Rough figures, taken from calculations and perturbed at random

monoclinic HfO2, Ca_Hf-H_i complex by approximate HSE06 (remark: the host may rearrange around Ca_Hf–H_i(+2); the host may rearrange around Ca_Hf(0)) → fixed-charge binding energy for Ca_Hf(0) + H_i(+1) + h⁺ → Ca_Hf–H_i(+2) 0.53 eV
HfZrO4 in Pc, complex of a single O vacancy and a vacant O site at nearest-neighbour separation, an ordered alloy by approximate HSE06 → equilibrium binding energy at the conduction band's bottom 0.35 eV
monoclinic ZrO2, interstitial O paired with interstitial O by approximate HSE06 → complex binding energy for total charge +1 0.44 eV
α-quartz SiO2, Mg at a site normally held by Si as a nearest neighbour of a single N atom replacing O by approximate HSE06 (remark: Mg_Si–N_O(-3) may not be converged; Mg_Si–N_O can rearrange into a lower defect) → binding energy evaluated at the conduction band's bottom -2.02 eV
wurtzite GaN, Sn on Ga's site next to a vacancy of Ga by approximate HSE06 → binding energy (positive if they attract) (Fermi level at the valence band's top) -0.63 eV
BN in F-43m, complex of Be at a B site and C in place of one B atom by approximate HSE06 → binding energy (positive if they attract) (Be_B(-1) + C_B(+1) → Be_B–C_B(0)) 1.37 eV
rhombohedral LaAlO3, nearest-neighbor pair of a H_i interstitial and a vacancy on the aluminum site by approximate HSE06 (remark: the host may rearrange around v_Al–H_i(+2); the host may rearrange around v_Al(+1)) → binding energy for v_Al(+1) + H_i(+1) → v_Al–H_i(+2) 2.17 eV
wurtzite AlN, nearest-neighbor pair of a Si atom occupying an Al site and S on the N site by approximate HSE06 → binding energy of the neutral pair 1.8 eV
InGaZnO4 in P2/m, Li on Zn's site next to Sn on In's site, an ordered alloy by approximate HSE06 → binding energy (positive if they attract) (Li_Zn(+1) + Sn_In(+1) → Li_Zn–Sn_In(+2)) -0.19 eV
β-Ga2O3, complex of a H_i interstitial and an extra, interstitial O atom by approximate HSE06 → pair binding energy for a Fermi level at the host's own trapped hole's level -0.21 eV
zinc-blende GaP, H_i defect next to substitutional Cd on the Ga site by approximate HSE06 → binding energy (positive if they attract) (between neutral defects) 2.57 eV
zinc-blende GaAs in F-43m, As on the Ga site paired with substitutional Sn on the Ga sublattice by approximate HSE06 → fixed-charge binding energy for As_Ga(0) + Sn_Ga(+1) → As_Ga–Sn_Ga(+1) -0.29 eV
silicon, nearest-neighbor pair of a lithium interstitial and a boron atom occupying a silicon site by approximate HSE06 → energy released by the reaction B_Si(-1) + Li_i(+1) → B_Si–Li_i(0) 1.04 eV
4H-SiC in P63mc, single Ga atom replacing Si as a nearest neighbour of Mg on the Si sublattice by approximate HSE06 → fixed-charge binding energy for Ga_Si(-1) + Mg_Si(-2) → Ga_Si–Mg_Si(-3) -1.15 eV
α-Al2O3, Ge_Al substitution next to Si replacing an Al atom by approximate HSE06 → complex binding energy, Ge_Al(-1) + Si_Al(-1) → Ge_Al–Si_Al(-2) 1.45 eV
beta-Si3N4, substitutional C on the Si site and an interstitial O atom side by side by approximate HSE06 (remark: some electrons of C_Si–O_i(-6) may be the host's own; C_Si–O_i(-6) may not be converged; C_Si–O_i can rearrange into a lower defect; C_Si(-4) can rearrange into a lower defect; some electrons of C_Si(-4) may be the host's own; C_Si(-4) may not be converged; the host may rearrange around O_i(-2)) → equilibrium binding energy at the conduction band's bottom -1.64 eV